Machine-learning estimates, not calculations

Crystal	Symmetry	Case	Functional	Result
tetragonal SrTiO3	I4/mcm	nearest-neighbor pair of a Cu atom occupying a Ti site and a C_Ti substitution	ML-estimated HSE06	binding energy (positive if they attract) (C_Ti(+1) + Cu_Ti(0) → C_Ti–Cu_Ti(+1)) 0.59 eV
4H-SiC	-	Al on Si's site next to Sc on C's site	ML-estimated HSE06	stabilization energy of the pair in Al_Si(-1) + Sc_C(+2) → Al_Si–Sc_C(+1) 1.52 eV
rhombohedral LaAlO3	-	Hf_Al-Re_Al complex	ML-predicted HSE06	binding energy of the +3 complex -0.1 eV
cubic BN	-	Ta_B-H_i complex	ML-predicted HSE06	energy gain upon Ta_B(+1) + H_i(-1) → Ta_B–H_i(0) 2.7 eV
germanium	-	complex of S at a Ge site and Zn in place of one Ge atom	ML-predicted HSE06	binding energy associated with S_Ge(+2) + Zn_Ge(-2) → S_Ge–Zn_Ge(0) 1.73 eV
In0.5Ga0.5As, with In and Ga in alternate (001) planes (the real alloy is mostly random)	-	substitutional Ca on the In sublattice paired with a Fe atom occupying a Ga site	estimated HSE06	charge-conserving binding energy for Ca_In(-1) + Fe_Ga(0) + h⁺ → Ca_In–Fe_Ga(0) 0.17 eV
rutile SnO2	-	Ti_Sn-V_O pair	estimated HSE06	binding energy of the neutral pair 0.01 eV
α-Al2O3	-	Sn on the Al sublattice as a nearest neighbour of interstitial Cu	estimated HSE06	energy gain upon Sn_Al(+1) + Cu_i(+2) → Sn_Al–Cu_i(+3) -0.9 eV
wurtzite AlN	P63mc	Be substituting for Al and Lu on the Al sublattice side by side	ML-predicted HSE06	binding energy, neutral complex from neutral partners 0.27 eV
wurtzite BeO	-	complex of calcium in place of one beryllium atom and phosphorus on the oxygen site	ML-estimated HSE06	E_B (neutral) 0.66 eV
silicon	-	V_Si-Co_i pair	estimated HSE06	complex binding energy for total charge -2 2.01 eV
wurtzite ZnO	P63mc	Cl atom occupying an O site next to interstitial N	surrogate HSE06	binding energy evaluated at mid-gap 0.05 eV
bixbyite In2O3	Ia-3	W on the In sublattice and Y at a site normally held by In on neighbouring sites	ML-predicted HSE06	binding energy (positive if they attract) (W_In(+3) + Y_In(0) → W_In–Y_In(+3)) 0.1 eV
α-quartz GeO2	P3121	F in place of one O atom paired with Zr in place of one Ge atom	ML-HSE06	reaction energy gain for F_O(+1) + Zr_Ge(0) → F_O–Zr_Ge(+1) 0.6 eV
HfO2	Pca21	N on O's site next to Nb on Hf's site	ML-estimated HSE06	binding energy (positive if they attract) (Fermi level at the host's own trapped hole's level) -0.62 eV
monoclinic ZrO2	-	F_O-O_i pair	ML-estimated HSE06	binding energy (positive if they attract) (F_O(+1) + O_i(-2) → F_O–O_i(-1)) 1.12 eV
zinc-blende AlAs	-	La substituting for Al immediately neighbouring one P atom in place of a host As atom	surrogate HSE06	binding energy of the complex formed via La_Al(0) + P_As(0) → La_Al–P_As(0) 0.21 eV
beta-Si3N4	P63/m	nearest-neighbor pair of strontium on the silicon site and carbon in place of one nitrogen atom	ML-estimated HSE06	pair binding energy (C_N(+1) + Sr_Si(+1) → C_N–Sr_Si(+2)) 2.12 eV
zinc-blende GaAs	-	interstitial Cr next to the Hf_Ga substitutional defect	ML-HSE06	energy lowering upon pairing, Hf_Ga(+1) + Cr_i(+1) → Hf_Ga–Cr_i(+2) -0.11 eV
InGaZnO4	P2/m	Ta on Ga's site next to interstitial vanadium (V, which isn't a vacancy), an ordered alloy	surrogate hybrid DFT (HSE06)	association energy (isolated defects minus complex) for Ta(Ga)^{2+} + vanadium(i)^{+} ⇌ (Ta(Ga)-vanadium(i))^{3+} -0.48 eV
Si2N2O	Cmc21	O_N-Zr_Si pair	ML-predicted HSE06	stabilization energy of the pair in O_N(-1) + Zr_Si(0) → O_N–Zr_Si(-1) 1.51 eV
beta-Ga2O3	-	nearest-neighbour pair of the Sr_Ga substitutional defect and the Zn_Ga substitutional defect	ML-predicted HSE06	defect-pair binding energy for Sr_Ga(-1) + Zn_Ga(0) → Sr_Ga–Zn_Ga(-1) 0.3 eV
alpha-quartz SiO2	P3221	complex of N replacing an O atom and a Re atom occupying a Si site	ML-predicted HSE06	binding energy, neutral complex from neutral partners 3.04 eV
HfSiO4	I41/amd	N on O's site next to Zn on Si's site	estimated HSE06	binding energy, neutral complex from neutral partners 2.56 eV